Estimates for ideal, clean interfaces

Calculations on orthorhombic Ta5B6(010) on a cubic LaSb(100) substrate with ML-predicted r2SCAN+rVV10 yield a work of separation of 2.4 J/m².

Calculations on cubic Ca(111) on a cubic YbHg(110) substrate with ML-predicted r2SCAN+rVV10 yield a work of separation of 1.4 J/m².

Calculations on tetragonal Mo2N(100) on an orthorhombic ScGe2(021) substrate with ML-predicted r2SCAN+rVV10 yield a work of separation of 2.7 J/m².

Calculations on Mo(110) on FeB-structured TiSi(001) with ML-predicted r2SCAN+rVV10 (remark: this method has passed no lab check, and failed one on pairs that react) yield a work of separation of 3.9 J/m².